Estimated by a model fitted to DFT

Crystal; Space group; System; Method; Remark; Result
ZB GaAs; -; complex of Ti on the Ga site and Be on the Ga site (TiGa–BeGa); ML-hybrid DFT (HSE06); -; pair binding energy for Be_Ga′ + Ti_Ga• ⇌ (Be_Ga–Ti_Ga)× (> 0 is attractive) 0.28 eV
β-Si₃N₄; P6₃/m; complex of a vacant N site and Be on the Si site (VN–BeSi); surrogate hybrid DFT (HSE06); shallow levels aren't counted; ε(-/+) − Ev 1.34 eV
ordered Hf₀.₅Zr₀.₅O₂; Pc; complex of Sc on the Hf site and Na on the Zr site (ScHf–NaZr), ordered alloy; estimated hybrid DFT (HSE06); -; pair binding energy for neutral pair from neutral constituents (> 0 is attractive) 0.9 eV
ceria (ceric oxide); -; cerium-site carbon adjacent to cerium-site iron; estimated hybrid DFT (HSE06); -; pair binding energy for C_Ce× + Fe_Ce• ⇌ (C_Ce–Fe_Ce)• (> 0 is attractive) 0.78 eV
wurtzite ZnO; -; complex of Sn on the Zn site and Mo on the Zn site (SnZn–MoZn); estimated hybrid DFT (HSE06); shallow levels aren't counted; Ec − ε(2+/3+) 0.87 eV
CdTe; F-43m; Ge migration by the vacancy mechanism, zinc-blende, on Cd's site, paired with a vacancy of Cd, charge -2; estimated hybrid DFT (HSE06); -; migration barrier 1.53 eV
4H-SiC; P6₃mc; complex of N in an interstitial position and Be in an interstitial position (Nᵢ–Beᵢ); ML-predicted hybrid DFT (HSE06); -; pair binding energy for EF at the VBM (> 0 is attractive) 0.42 eV
rutile SnO2; P42/mnm; Li on Sn's site next to Si on Sn's site; surrogate hybrid DFT (HSE06); -; pair binding energy for EF at the VBM (> 0 is attractive) 0.95 eV
alpha-quartz SiO₂; P3₂21; complex of Cu in an interstitial position and B on the Si site (Cuᵢ–B_Si); ML-hybrid DFT (HSE06); shallow levels aren't counted; ε(2-/0) − Ev 6.86 eV
rock-salt ZrN; -; diffusion of N-site Sr via N vacancies; surrogate DFT (r2SCAN); -; migration barrier 3.81 eV
wurtzite AlN; P6₃mc; complex of interstitial N and As on the N site (Nᵢ–As_N); estimated hybrid DFT (HSE06); -; pair binding energy for EF at the CBM (> 0 is attractive) 0.45 eV
TiO2; P42/mnm; Ru migration by the interstitial mechanism, rutile, charge +3; estimated hybrid DFT (HSE06); -; migration barrier 1.86 eV
monoclinic HfO₂; P2₁/c; complex of Si on the Hf site and P on the Hf site (SiHf–PHf); ML-hybrid DFT (HSE06); -; pair binding energy for P_Hf′ + Si_Hf′′ ⇌ (P_Hf–Si_Hf)′′′ (> 0 is attractive) 0.48 eV
hexagonal La2O3; P-3m1; C on La's site next to Si on La's site; surrogate hybrid DFT (HSE06); -; pair binding energy for C_La′′′′′ + Si_La′ ⇌ (C_La–Si_La)′′′′′′ (> 0 is attractive) 0.88 eV
β-Ga₂O₃; -; complex of Se on the O site and antisite O on the Ga sublattice (SeO–OGa); ML-predicted hybrid DFT (HSE06); -; pair binding energy for EF at the CBM (> 0 is attractive) 1.94 eV
rock-salt MgO; -; diffusion of O-site C via O vacancies, 2+ charge state; ML-estimated DFT (r2SCAN); -; migration barrier 3.05 eV
2H-WSe₂; P6₃/mmc; complex of Lu on the W site and K on the W site (LuW–KW); ML-hybrid DFT (HSE06); shallow levels aren't counted; ε(3-/2-) − Ev 1.1 eV
corundum (Al₂O₃); -; complex of C in an interstitial position and Sn on the Al site (Cᵢ–Sn_Al); ML-predicted hybrid DFT (HSE06); -; pair binding energy for Sn_Al• + Cᵢ′ ⇌ (Sn_Al–Cᵢ)× (> 0 is attractive) 1.29 eV
diamond-cubic Si; -; diffusion of Si-site Ta via Si vacancies, 1- charge state; ML-predicted hybrid DFT (HSE06); -; migration barrier 2.34 eV
alpha-CaF₂; -; complex of C in an interstitial position and a vacant F site (Cᵢ–Va_F); ML-hybrid DFT (HSE06); -; pair binding energy for neutral pair from neutral constituents (> 0 is attractive) 3.4 eV
monoclinic ZrO₂; P2₁/c; complex of Ti on the Zr site and S on the O site (TiZr–SO); ML-hybrid DFT (HSE06); shallow levels aren't counted; ε(2-/-) − Ev 5.08 eV
garnet Y₃Al₅O₁₂; -; Ga diffusing interstitially, 3+ charge state; surrogate DFT (r2SCAN); -; migration barrier 0.9 eV
bcc Mo; -; diffusion of Mo-site Sb via Mo vacancies; ML-estimated DFT (r2SCAN); -; migration barrier 1.72 eV
CuAu-type In₀.₅Ga₀.₅As; -; complex of F in an interstitial position and B on the Ga site (Fᵢ–B_Ga), ordered alloy; ML-estimated hybrid DFT (HSE06); -; pair binding energy for B_Ga× + Fᵢ• ⇌ (B_Ga–Fᵢ)• (> 0 is attractive) 0.28 eV